crystal; symmetry; case; theory; remark; result
zinc tin nitride (ZnSnN2); Pna21; Sm dopant on a Zn site (Sm_Zn); an ML model of the study of a defect (r2SCAN, against HSE06's band edges, with one trapped carrier's self-interaction removed); further charges may be stable; E_f(defect) at EF = (EV + EC)/2 for the most favorable chemical potentials 0.74 eV
SrAg2SnGe; Pm; -; ML-r2SCAN; -; G-modulus 24.9 GPa
ErLa; Cmcm; -; ML-r2SCAN; -; G-modulus 19.9 GPa
CaTi2SnO6; P21/m; -; ML-r2SCAN; -; average electron effective mass 1.56 m0
monolayer BiOI contacted by Ca2N; -; -; ML-r2SCAN+rVV10 with HSE06 band edges; this method failed a lab check; Ec − EF at the interface -0.73 eV
Ti3Ga–Ge(110) interface; -; -; ML-r2SCAN; -; interface energy E_int 0.12 J/m^2
InTe; R-3m; Sb on Te's site, in the growth that favours it most; ML-r2SCAN+rVV10 with HSE06 band edges; further charges may be stable; E_form (EF at midgap) 0.31 eV
monolayer MoSSe (Se side down) contacted by NiTe2; -; -; ML-r2SCAN+rVV10; -; unrelaxed work of separation W_sep 0.30 J/m^2
CdBeTe2; I-42d; Li on Be's site; ML-r2SCAN+rVV10 with HSE06 band edges; further charges may be stable; (-/0) CTL above the VBM 0.10 eV
Ba3SbBr3; P21/m; -; ML-r2SCAN; -; bulk modulus B0 19.4 GPa
Sc5Hg2Se; I4/mcm; (310) surface; ML-RPBE; -; E_ads(H) from RPBE -1.04 eV
Y3TaHf12; P4/mmm; -; ML-r2SCAN; -; predicted band gap 0.00 eV
NiAl(110) (Pm-3m) on ZnSe(100) (F-43m); -; -; ML-r2SCAN+rVV10; this method failed a lab check; W_sep 1.15 J/m^2
Ru5Pt3; Cmmm; -; ML-r2SCAN; -; predicted band gap 0.00 eV
strontium sulphate (SrSO4); Pbcn; -; ML-r2SCAN; -; valence-band hole effective mass 5.7 m0
Co3Al2Ge; Cmmm; (130) surface; ML-r2SCAN; -; WF 4.54 eV